Surrogate-model predictions

β-Ga2O3, Na-on-Ga substitution and Be at a site normally held by Ga side by side | ML-predicted HSE06 (remark: shallow levels aren't counted) | transition level above valence band (-1/-2): 1.89 eV
wurtzite ZnO, one Co atom in an interstitial position with one Be atom in place of a host Zn atom as its nearest neighbour | ML-estimated HSE06 (remark: shallow levels aren't counted) | +2/+1 thermodynamic level (from VBM): 1.44 eV
TiC, As_Ti with a neighbouring V_Ti, rock-salt | ML-estimated r2SCAN | activation energy for migration: 4.87 eV
α-quartz SiO2 (P3221), interstitial C atom immediately neighbouring the O_i defect | ML-HSE06 | energy released by the reaction C_i(-2) + O_i(-2) → C_i–O_i(-4): -1.66 eV
monoclinic HfO2 (P21/c), Lu on the Hf site next to a V_Hf vacancy | ML-HSE06 (remark: shallow levels aren't counted) | transition level below conduction band (-1/-3): 3.51 eV
anatase (TiO2), nearest-neighbor pair of Y replacing a Ti atom and S substituting for O | ML-predicted HSE06 (remark: shallow levels aren't counted) | +7/+5 thermodynamic level below the CBM: 2.36 eV
SiGe, ordered as zinc blende (the real alloy is random), first-neighbour pair formed by substitutional Se on the Ge site and Be at a site normally held by Ge | estimated HSE06 | binding energy for all-neutral constituents: 2.67 eV
bixbyite In2O3, one Cu atom in place of a host In atom immediately neighbouring W occupying one In site | ML-HSE06 (remark: shallow levels aren't counted) | +3/+2 ionization level above the VBM: 0.24 eV
bulk 2H-WS2, nearest-neighbor pair of substitutional selenium on the sulfur sublattice and aluminum replacing a tungsten atom | estimated HSE06 | binding energy (positive if they attract) (Al_W(-3) + Se_S(0) → Al_W–Se_S(-3)): -0.07 eV
InGaZnO4 (P2/m), Ge atom occupying a Ga site next to an Y_Zn substitution, an ordered alloy | ML-estimated HSE06 | defect-pair binding energy for Ge_Ga(+1) + Y_Zn(+1) → Ge_Ga–Y_Zn(+2): -0.25 eV
cubic CdTe, substitutional I on the Te sublattice paired with Mn in place of one Cd atom | ML-HSE06 (remark: shallow levels aren't counted) | (+1/0) level measured from the valence band maximum: 0.87 eV
tetragonal SrTiO3 (I4/mcm), Ni_i-O_i complex | ML-estimated HSE06 | binding energy (positive if they attract) (Ni_i(+2) + O_i(0) → Ni_i–O_i(+2)): 0.1 eV
sapphire (Al2O3), As on O's site next to W on Al's site | estimated HSE06 | pair binding energy for a Fermi level at the valence band's top: -3.23 eV
HfSiO4 (I41/amd), Mg substituting for Hf paired with one Sn atom in place of a host Si atom at nearest-neighbour distance | surrogate HSE06 (remark: shallow levels aren't counted) | ε(-2/-4) − E_V: 6.39 eV
zinc-blende GaP, Ag-on-Ga substitution and the Se-on-P substitution side by side | estimated HSE06 | E_B (neutral): 2.66 eV
4H-SiC, nearest-neighbour pair of substitutional Ti on the Si site and the Se-on-Si substitution | ML-predicted HSE06 (remark: shallow levels aren't counted) | transition level above valence band (+2/+1): 1.78 eV